Properties predicted by machine learning for known or invented materials.

[ML-r2SCAN+rVV10] 1L GaSe supported on 1T-TaS2: energy per unit area to separate the interface into unrelaxed slabs = 0.27 J/m²
[ML-r2SCAN+rVV10] 1L ZrS2 supported on Ag(110): energy per unit area to separate the interface into unrelaxed slabs = 0.92 J/m²
[ML-r2SCAN+rVV10] 1L antimonene supported on Pd(111): energy per unit area to separate the interface into unrelaxed slabs = 2.09 J/m²
[ML-r2SCAN+rVV10] 1L GaTe supported on CoSi2(111): energy per unit area to separate the interface into unrelaxed slabs = 0.33 J/m²
[ML-r2SCAN+rVV10] 1L PtS2 supported on Rh(100): energy per unit area to separate the interface into unrelaxed slabs = 2.17 J/m²
[ML-r2SCAN+rVV10] 1L MoSe2 supported on Rh(110): energy per unit area to separate the interface into unrelaxed slabs = 1.57 J/m²
[ML-r2SCAN+rVV10] 1L HfSe2 supported on Ir(111): energy per unit area to separate the interface into unrelaxed slabs = 1.15 J/m²
[ML-r2SCAN+rVV10] 1L arsenene supported on W(100): energy per unit area to separate the interface into unrelaxed slabs = 5.23 J/m²
[ML-r2SCAN+rVV10] 1L Bi2Se3 supported on ZrSiTe: energy per unit area to separate the interface into unrelaxed slabs = 0.26 J/m²
[ML-r2SCAN+rVV10] monolayer MoTe2 on Ti2CCl2: energy per unit area to separate the interface into unrelaxed slabs = 0.27 J/m²
[ML-r2SCAN+rVV10] 1L GaTe supported on ZrSiSe: energy per unit area to separate the interface into unrelaxed slabs = 0.28 J/m²
[ML-r2SCAN+rVV10] 1L h-BN supported on Sn(100): energy per unit area to separate the interface into unrelaxed slabs = 0.30 J/m²
[ML-r2SCAN+rVV10] 1L SnS2 supported on TaC(100): energy per unit area to separate the interface into unrelaxed slabs = 1.32 J/m²
[ML-r2SCAN+rVV10] monolayer WSSe (Se side down) on Sb(01-12): energy per unit area to separate the interface into unrelaxed slabs = 0.35 J/m²
[ML-r2SCAN+rVV10] 1L SnS supported on PdBi2: energy per unit area to separate the interface into unrelaxed slabs = 0.41 J/m²
[ML-r2SCAN+rVV10] 1L phosphorene supported on Fe(110): energy per unit area to separate the interface into unrelaxed slabs = 3.87 J/m²
[ML-r2SCAN+rVV10] 1L WSi2N4 supported on Ru(10-11): energy per unit area to separate the interface into unrelaxed slabs = 0.61 J/m²
[ML-r2SCAN+rVV10] monolayer SnSe2 on Mo(110): energy per unit area to separate the interface into unrelaxed slabs = 6.36 J/m²
[ML-r2SCAN+rVV10] 1L PdS2 supported on NbN(100): energy per unit area to separate the interface into unrelaxed slabs = 2.51 J/m²
[ML-r2SCAN+rVV10] 1L PbI2 supported on Mg(0001): energy per unit area to separate the interface into unrelaxed slabs = 0.19 J/m²
[ML-r2SCAN+rVV10] 1L MoTe2 supported on NbSe2: energy per unit area to separate the interface into unrelaxed slabs = 0.35 J/m²
[ML-r2SCAN+rVV10] 1L PbI2 supported on ZrSiS: energy per unit area to separate the interface into unrelaxed slabs = 0.23 J/m²
[ML-r2SCAN+rVV10] 1L GaS supported on Fe(110): energy per unit area to separate the interface into unrelaxed slabs = 1.14 J/m²
[ML-r2SCAN+rVV10] 1L BiOBr supported on Bi(01-12): energy per unit area to separate the interface into unrelaxed slabs = 0.25 J/m²